Approximate values from a learned model for known or invented materials (not simulated directly):

Calculations on copper vanadium oxide (CuV₆O₁₅) (P1̄) with ML-DFT-HSE06 yield a predicted electronic band gap of 0.5 eV. Calculations on Tc solute in hcp Co at 600 K with ML-DFT-r2SCAN yield a grain boundary segregation free energy of -0.2 eV. Calculations on nickel aluminum germanide (Ni₃AlGe) (P1̄) with ML-DFT (LDA) yield a bulk modulus B_0 of 193 GPa. Calculations on a dilute Sn solute in Ta (I-43m) with ML-DFT-r2SCAN yield a solution energy E_sol (elemental solute reference) of -0.5 eV.